# Properties predicted by machine learning for materials that may not exist (not first-principles results)

At the ML-HSE06 + spin-orbit coupling level, the In0.3125Ga0.6875As0.5625P0.4375/gallium phosphide heterojunction, pseudomorphic on GaP(001) (remark: this method failed a lab check) shows a VBM of In0.3125Ga0.6875As0.5625P0.4375 relative to GaP of 0.6 eV. At the ML-HSE06 + spin-orbit coupling level, the In0.625Ga0.375P/In0.4375Al0.5625Sb heterojunction, pseudomorphic on InP(001) (remark: this method failed a lab check) shows a VBM of In0.625Ga0.375P relative to In0.4375Al0.5625Sb of -1.0 eV. At the ML-HSE06 + spin-orbit coupling level, the Hg0.375Cd0.625Se/In0.8125Ga0.1875As heterojunction, pseudomorphic on GaSb(110) (remark: this method failed a lab check) shows a VBM of Hg0.375Cd0.625Se relative to In0.8125Ga0.1875As of -0.5 eV. At the ML-HSE06 + spin-orbit coupling level, the In0.375Ga0.625As/In0.125Ga0.875As heterojunction, pseudomorphic on InP(001) (remark: this method failed a lab check) shows a VBM of In0.375Ga0.625As relative to In0.125Ga0.875As of -0.1 eV. According to ML-HSE06 + spin-orbit coupling, Al0.0625Ga0.9375As0.8125P0.1875/In0.9375Ga0.0625P on InP(110) (remark: this method failed a lab check) has a VBM of Al0.0625Ga0.9375As0.8125P0.1875 relative to In0.9375Ga0.0625P of 0.5 eV. At the ML-HSE06 + spin-orbit coupling level, the Hg0.0625Zn0.1875Mg0.75S0.625Te0.375/AlAs0.3125P0.6875 heterojunction, pseudomorphic on InP(001) (remark: this method failed a lab check) shows a VBM of Hg0.0625Zn0.1875Mg0.75S0.625Te0.375 relative to AlAs0.3125P0.6875 of -0.3 eV. At the ML-HSE06 + spin-orbit coupling level, the Al0.5Ga0.5As/magnesium selenide heterojunction, pseudomorphic on In0.125Ga0.875As(001) (remark: this method failed a lab check) shows a VBM of Al0.5Ga0.5As relative to MgSe of 1.7 eV. At the ML-HSE06 + spin-orbit coupling level, the germanium/AlP0.25Sb0.75 heterojunction, pseudomorphic on GaSb(001) (remark: this method failed a lab check) shows a VBM of Ge relative to AlP0.25Sb0.75 of 0.7 eV. At the ML-HSE06 + spin-orbit coupling level, the Hg0.125Zn0.875S0.5Te0.5/zinc selenide heterojunction, pseudomorphic on In0.6875Ga0.3125P(110) (remark: this method failed a lab check) shows a VBM of Hg0.125Zn0.875S0.5Te0.5 relative to ZnSe of 0.5 eV. At the ML-HSE06 + spin-orbit coupling level, In0.5Ga0.5P/In0.3125Al0.6875As0.4375P0.5625 on GaAs0.75P0.25(001) (remark: this method failed a lab check) shows a VBM of In0.5Ga0.5P relative to In0.3125Al0.6875As0.4375P0.5625 of 0.1 eV. At the ML-HSE06 + spin-orbit coupling level, the In0.875Ga0.125As/In0.1875Al0.8125As heterojunction, pseudomorphic on AlP0.0625Sb0.9375(001) (remark: this method failed a lab check) shows a VBM of In0.875Ga0.125As relative to In0.1875Al0.8125As of 0.2 eV. According to ML-HSE06 + spin-orbit coupling, the InAs0.625P0.375/MgS0.4375Se0.0625Te0.5 heterojunction, pseudomorphic on InAs(001) (remark: this method failed a lab check) has a VBM of InAs0.625P0.375 relative to MgS0.4375Se0.0625Te0.5 of 0.9 eV. At the ML-HSE06 + spin-orbit coupling level, the Al0.125Ga0.875N/In0.0625Al0.3125Ga0.625N heterojunction, pseudomorphic on GaN(0001) (remark: this method failed a lab check) shows a VBM of Al0.125Ga0.875N relative to In0.0625Al0.3125Ga0.625N of 0.0 eV. At the ML-HSE06 + spin-orbit coupling level, In0.4375Al0.5625As/In0.875Al0.125As0.1875P0.8125 on InP(001) (remark: this method failed a lab check) shows a VBM of In0.4375Al0.5625As relative to In0.875Al0.125As0.1875P0.8125 of 0.1 eV. At the ML-HSE06 + spin-orbit coupling level, the Al0.25Ga0.75P/Al0.3125Ga0.6875P heterojunction, pseudomorphic on GaAs(001) (remark: this method failed a lab check) shows a VBM of Al0.25Ga0.75P relative to Al0.3125Ga0.6875P of 0.0 eV. At the ML-HSE06 + spin-orbit coupling level, the CdSe0.1875Te0.8125/In0.375Ga0.625Sb heterojunction, pseudomorphic on Zn0.5Mg0.5Te(110) (remark: this method failed a lab check) shows a VBM of CdSe0.1875Te0.8125 relative to In0.375Ga0.625Sb of -0.7 eV. According to ML-HSE06 + spin-orbit coupling, the In0.125Al0.75Ga0.125N/aluminum nitride heterojunction, pseudomorphic on In0.125Ga0.875N(0001) (remark: this method failed a lab check) has a VBM of In0.125Al0.75Ga0.125N relative to AlN of 0.1 eV. At the ML-HSE06 + spin-orbit coupling level, the In0.8125Al0.1875As0.1875Sb0.8125/In0.8125Al0.1875Sb heterojunction, pseudomorphic on GaSb(001) (remark: this method failed a lab check) shows a VBM of In0.8125Al0.1875As0.1875Sb0.8125 relative to In0.8125Al0.1875Sb of -0.1 eV. At the ML-HSE06 + spin-orbit coupling level, the Al0.5Ga0.5N/In0.25Al0.6875Ga0.0625N heterojunction, pseudomorphic on GaN(10−10) (remark: this method failed a lab check) shows a VBM of Al0.5Ga0.5N relative to In0.25Al0.6875Ga0.0625N of -0.1 eV. At the ML-HSE06 + spin-orbit coupling level, the InAs0.5P0.5/GaAs0.625P0.375 heterojunction, pseudomorphic on GaAs(001) (remark: this method failed a lab check) shows a VBM of InAs0.5P0.5 relative to GaAs0.625P0.375 of 0.2 eV. According to ML-HSE06 + spin-orbit coupling, the In0.25Al0.5625Ga0.1875As/Si0.34375Ge0.625Ti0.03125 heterojunction, pseudomorphic on Si(110) (remark: this method failed a lab check) has a VBM of In0.25Al0.5625Ga0.1875As relative to Si0.34375Ge0.625Ti0.03125 of -0.4 eV. According to ML-HSE06 + spin-orbit coupling, the CdSe0.5Te0.5/In0.75Al0.25Sb heterojunction, pseudomorphic on CdTe(001) (remark: this method failed a lab check) has a VBM of CdSe0.5Te0.5 relative to In0.75Al0.25Sb of -0.8 eV. According to ML-HSE06 + spin-orbit coupling, the In0.4375Al0.5625As0.375P0.625/Al0.0625Ga0.9375As0.875Sb0.125 heterojunction, pseudomorphic on In0.875Al0.125As(001) (remark: this method failed a lab check) has a VBM of In0.4375Al0.5625As0.375P0.625 relative to Al0.0625Ga0.9375As0.875Sb0.125 of -0.6 eV. According to ML-HSE06 + spin-orbit coupling, the gallium arsenide/In0.1875Ga0.8125As0.6875P0.3125 heterojunction, pseudomorphic on ZnSe(001) (remark: this method failed a lab check) has a VBM of GaAs relative to In0.1875Ga0.8125As0.6875P0.3125 of 0.1 eV. According to ML-HSE06 + spin-orbit coupling, the Al0.1875Ga0.8125N/Mg0.25Cd0.125Zn0.625O heterojunction, pseudomorphic on AlN(0001) (remark: this method failed a lab check) has a VBM of Al0.1875Ga0.8125N relative to Mg0.25Cd0.125Zn0.625O of -0.1 eV. According to ML-HSE06 + spin-orbit coupling, the Al0.1875Ga0.8125As0.6875P0.3125/gallium arsenide heterojunction, pseudomorphic on InAs(001) (remark: this method failed a lab check) has a VBM of Al0.1875Ga0.8125As0.6875P0.3125 relative to GaAs of -0.1 eV. According to ML-HSE06 + spin-orbit coupling, the GaAs0.8125P0.1875/In0.75Ga0.25P heterojunction, pseudomorphic on Ge(110) (remark: this method failed a lab check) has a VBM of GaAs0.8125P0.1875 relative to In0.75Ga0.25P of 0.3 eV. According to ML-HSE06 + spin-orbit coupling, the In0.9375Ga0.0625As/In0.125Al0.875As0.125Sb0.875 heterojunction, pseudomorphic on InAs(001) (remark: this method failed a lab check) has a VBM of In0.9375Ga0.0625As relative to In0.125Al0.875As0.125Sb0.875 of -0.2 eV. At the ML-HSE06 + spin-orbit coupling level, the gallium antimonide/AlAs0.1875Sb0.8125 heterojunction, pseudomorphic on In0.625Ga0.375As0.4375P0.5625(110) (remark: this method failed a lab check) shows a VBM of GaSb relative to AlAs0.1875Sb0.8125 of 0.6 eV. At the ML-HSE06 + spin-orbit coupling level, the gallium antimonide/In0.5625Ga0.4375As0.8125Sb0.1875 heterojunction, pseudomorphic on InP(001) (remark: this method failed a lab check) shows a VBM of GaSb relative to In0.5625Ga0.4375As0.8125Sb0.1875 of 0.6 eV. At the ML-HSE06 + spin-orbit coupling level, the Hg0.3125Zn0.4375Cd0.25Se0.625Te0.375/MgSe0.3125Te0.6875 heterojunction, pseudomorphic on In0.3125Al0.6875Sb(001) (remark: this method failed a lab check) shows a VBM of Hg0.3125Zn0.4375Cd0.25Se0.625Te0.375 relative to MgSe0.3125Te0.6875 of 0.6 eV. At the ML-HSE06 + spin-orbit coupling level, the InAs0.875Sb0.125/GaAs0.0625Sb0.9375 heterojunction, pseudomorphic on InP(001) (remark: this method failed a lab check) shows a VBM of InAs0.875Sb0.125 relative to GaAs0.0625Sb0.9375 of -0.5 eV.